Values estimated by a neural network.

| formula | space group | case | method | remark | result |
|---|---|---|---|---|---|
| orthorhombic AgPt5Zr6 | Cmmm, no. 65 | - | ML-r2SCAN | - | plasma energy ħω_p 4.9 eV |
| β-Al0.5In0.5GaO3/β-(Al0.75In0.25)2O3 heterostructure on β-Ga2O3(001) | - | - | an ML model of a dielectric-dependent hybrid + spin-orbit coupling | this method failed a lab check | valence band discontinuity ΔEv (positive if higher in β-Al0.5In0.5GaO3) 0.5 eV |
| Si0.71Sc0.29O1.15N0.47 glass | - | - | ML-r2SCAN | a learned potential made the glass | estimated electronic band gap taking tail states into account 3.2 eV |
| CdTe4 | P3121 | - | ML-r2SCAN+rVV10 | - | bulk modulus K 26 GPa |
| monoclinic LaPt2Sr7 | C2, no. 5 | - | ML-r2SCAN | - | bulk modulus K 18 GPa |
| NbSe2/1L BiOBr | - | - | ML-r2SCAN+rVV10 | - | energy per unit area to separate the interface into unrelaxed slabs 0.2 J/m2 |
| triclinic B2C9Cr4Ta3 | P-1, no. 2 | - | ML-r2SCAN | - | E_f -0.2 eV per atom |
| CoSi2(111)/1L GeS | - | - | ML-r2SCAN+rVV10 | - | energy per unit area to separate the interface into unrelaxed slabs 1.2 J/m2 |
| TiSi2(010) (Fddd)/Nd2O2Te(101) | - | - | ML-r2SCAN+rVV10 with HSE06 band edges | this method failed a lab check; 4f levels left out | electron injection barrier 1.1 eV |
| orthorhombic FeSc3Y(001) surface | Pnma, no. 62 | - | ML-r2SCAN | - | γ_surf 1.2 J/m2 |
| monoclinic ordered RaMg0.5Zn0.5Te2 | C2/c, no. 15 | - | ML-r2SCAN | - | shear elastic modulus 13 GPa |
| orthorhombic H2O4Se | P2_12_12_1, no. 19 | - | ML-r2SCAN+rVV10 | - | estimated energy gap 4.4 eV |
| Rh2Cu3 | R-3m | (0001) surface | ML-RPBE | - | E_ads(Cl) from RPBE -0.7 eV |
| tetragonal ordered CdTe0.5Se0.5 | I-42d, no. 122 | Sm_Cd | ML-HSE06 | further charges may be stable; 4f levels left out | trap level Et − Ev (0/1+) 1.5 eV |
| GeO2-ZnO-ZrO2 glass (molar ratio 78:13:9) | - | - | ML-r2SCAN | a learned potential made the glass | static relative permittivity 8 |
| orthorhombic C20H18O | Fmm2, no. 42 | - | ML-r2SCAN+rVV10 | - | E_f 0.0 eV per atom |